Estimated by a model fitted to DFT

Formula & Method & Remark & Work of interfacial separation [J m-2] \\
\hline
ZrB2 (10-11) (P6/mmm)/Ta2Ni (110) (I4/mcm) junction & ML-estimated r2SCAN+rVV10 & - & 4.95 \\
MoP (10-11) (P-6m2)/CuScO2 (10-10) (P63/mmc) junction & ML-estimated r2SCAN+rVV10 & this method failed a lab check: work of separation & 1.16 \\
Pd7Se4 (010) (P21212)/HfO2 (100) (P42/nmc) junction & ML-estimated r2SCAN+rVV10 & this method failed a lab check: work of separation & 1.34 \\
Ni2Si (001) (Pnma)/Co2B (110) (I4/mcm) junction & ML-estimated r2SCAN+rVV10 & - & 4.95 \\
VB (010) (Cmcm)/Rb2Te (110) (Fm-3m) junction & ML-estimated r2SCAN+rVV10 & this method failed a lab check: work of separation & 0.94 \\
Pm-3m TiTc(111) on Im-3m Mo(110) & ML-estimated r2SCAN+rVV10 & - & 4.96 \\
W (110) (Pm-3n)/Ta2Te3 (20-1) (C2/m) junction & ML-estimated r2SCAN+rVV10 & - & 1.56 \\
YSi2 (001) (I41/amd)/Ti2O (01-11) (P-3m1) junction & ML-estimated r2SCAN+rVV10 & - & 2.72 \\
Si3N4 (0001) (P63/m)/BiI3 (0001) (R-3) junction & ML-estimated r2SCAN+rVV10 & - & 0.75 \\
Pm-3m CoGa(110) on Pm-3m Ca3SnO(110) & ML-estimated r2SCAN+rVV10 & this method failed a lab check: work of separation & 1.36 \\
P-6m2 WN(0001) on Pnma Ru4Si3(010) & ML-estimated r2SCAN+rVV10 & - & 5.38 \\
Ba2Nb5O9 (001) (P4/mmm)/ScB2 (10-11) (P6/mmm) junction & ML-estimated r2SCAN+rVV10 & - & 1.87 \\
RaF2 (111) (Fm-3m)/ZnS (0001)B (P63mc) junction & ML-estimated r2SCAN+rVV10 & - & 0.91 \\
Ni2Si (001) (Pnma)/TiSi (001) (Pnma) junction & ML-estimated r2SCAN+rVV10 & - & 3.31 \\
R-3m KTbS2(0001) on Pnnm InS(010) & ML-estimated r2SCAN+rVV10 & - & 0.34 \\
SiTe2 (0001) (P-3m1)/Hf2S (10-12) (P63/mmc) junction & ML-estimated r2SCAN+rVV10 & - & 2.92 \\